ML-r2SCAN meta-GGA predicts that InP(100) with a RhAs overlayer has a γ_int of 0.64 J/m2.